At the ML-r²SCAN level, Au5Pt9Ni6La20 [Pca2_1] shows a shear modulus of 19.0 GPa.
At the ML-r²SCAN+rVV10 with HSE06 band edges level, ML PdS2 supported on TiSe2 (remark: this method failed a lab check) shows an electron barrier of 1.34 eV.